# Output of a DFT surrogate (not calculations)

With ML-DFT (r2SCAN), we obtain for amorphous Si47Sc34Sr14Ti5 oxide (remark: a learned potential made the glass) an estimated band gap including tail states of 3.76 eV.
Calculations on a-Al₁₇Sb₁₁Se₅₉S₁₃ with ML-hybrid DFT (HSE06) (remark: a learned potential made the glass) yield an estimated E_g excluding tail states of 2.05 eV.
Calculations on amorphous Ge11Si27Se62 with ML-r²SCAN+D3 (remark: a learned potential made the glass) yield an estimated E_g excluding tail states of 2.13 eV.
Calculations on a-Si₀.₆₃Sc₀.₃₇O₁.₃₆₅N₀.₃ with ML-DFT (r2SCAN) (remark: a learned potential made the glass) yield an estimated band gap including tail states of 3.41 eV.